Machine-learning estimates for real and hypothetical materials (not calculations):

crystal; space group; functional; elastic modulus c44 [GPa]
Y3SiGeP3S16; I-4; ML-DFT-r2SCAN; 21.2
HfCo₆P₄; P6̄m2; ML-DFT-r2SCAN; 108.9
BaEu₃Mn₈As₈; I4/mmm; ML-DFT-r2SCAN; 28.5
Li₂CdGe; F4̄3m; ML-DFT-r2SCAN; 55.5
Y4AsTe2Se; P2/m; ML-DFT-r2SCAN; 62.1
Hg₃In₂Te₆; R3; ML-r2SCAN+rVV10; 13.4
AgInCr₄Se₈; F4̄3m; ML-DFT-r2SCAN; 33.1
CuGe₂Sb₂; Pm; ML-r2SCAN+rVV10; 27.2
Sb₄Rh; I4/m; ML-DFT-r2SCAN; 32.0
FeNiAgPd; Pmmm; ML-DFT-r2SCAN; 86.8
TiZr₃Si₄; Pm; ML-DFT-r2SCAN; 120.7
Zr₅B₄Ga; P4/mmm; ML-DFT-r2SCAN; 111.3
ScGeSe; P21/m; ML-DFT-r2SCAN; 47.0
Ti3VIBr8Cl3; P63/mmc; ML-r2SCAN+rVV10; 5.9
Zn₂RuSi₃; R3̄m; ML-DFT-r2SCAN; 43.1
Zn₂AgN₃; Cmc2₁; ML-DFT-r2SCAN; 31.8
Sr₃Zr₆GaRuPt₉; Immm; ML-DFT-r2SCAN; 39.2
S₂Co₂Sn; P4̄m2; ML-DFT-r2SCAN; 28.0
LaAlPdRh₂; P4̄m2; ML-DFT-r2SCAN; 31.8
ZnMnSi₂O₆; C2/c; ML-r2SCAN+U; 61.9
Mg2OS; P3m1; ML-DFT-r2SCAN; 36.8
Ga₄Rh₆O₁₅; R3; ML-DFT-r2SCAN; 90.3
B7C6N7; R3m; ML-DFT-r2SCAN; 165.9
Fe₇In(PO₄)₈; P1; ML-r2SCAN+U; 18.1